Q: What does ML-r2SCAN give for La₆CoNiPt₂ in No. 146?
A: The plasma frequency is 2.2 eV.

Q: What does ML-r2SCAN+rVV10 give for the Y(0001)–rutile-type TiO₂(101) interface (remark: this method failed a lab check)?
A: The work of separation is 3.2 J/m².

Q: What does ML-r2SCAN+rVV10 give for a (101) slab of thorium(IV) selenide in No. 62?
A: The ionization energy is 5.8 eV.

Task: estimate the ML-r2SCAN result for the (110) surface of Mg2Cu3Ge in P4132.
Answer: work function 4.0 eV

Q: What does ML-HSE06+D3 give for AgCd₂GaS₄ in No. 8?
A: The energy of formation is -0.6 eV/atom.

Task: estimate the ML-r2SCAN with HSE06 band edges result for F incorporated on the S sublattice in Cd₃BeS₄ in No. 215 (in the growth environment that most promotes this defect) (remark: further charges may be stable).
Answer: formation energy with Fermi level in mid gap 1.2 eV

Task: estimate the ML-DD-RSH-CAM result for In on Cd's site in CdZnSi2P4 in I-4 (remark: further charges may be stable).
Answer: transition level above valence band (+1/0) 2.1 eV

Q: What does ML-r2SCAN give for Zr4Ti3 in P63/m?
A: The energy of formation is 0.1 eV/atom.

Q: What does ML-r2SCAN give for La₆Pt₂Sn in No. 166?
A: The energy of formation is -0.8 eV/atom.

Task: estimate the ML-r2SCAN+rVV10 result for α-In₂Se₃ monolayer (octahedral In down) supported on IrO₂(110).
Answer: unrelaxed work of separation 1.0 J/m²

Task: estimate the ML-r2SCAN+rVV10 result for the Bi–Ba exchange defect in BaBi₂ in No. 11 (charge: 0).
Answer: energy to exchange two nearby atoms 2.4 eV

Q: What does ML-HSE06 + spin-orbit coupling give for In0.1875Al0.125Ga0.6875As/AlAs0.875P0.125 on GaAs(110) (remark: this method failed a lab check)?
A: The hole barrier from the first layer into the second is 0.7 eV.

Task: estimate the ML-r2SCAN result for a (010) slab of Ca₄AcO(BO₃)₃ in No. 8 (from the bulk band edges).
Answer: ionization energy 5.7 eV

Q: What does ML-r2SCAN+rVV10 give for C₈H₁₂O₆P₂ in No. 14?
A: The mean electron mass is 5 m_e.

Task: estimate the ML-r2SCAN result for TaAlSi in No. 43.
Answer: energy of formation -0.4 eV/atom

Task: estimate the ML-r2SCAN+rVV10 result for Rh3Ge2Te in Pnma.
Answer: energy of formation -0.5 eV/atom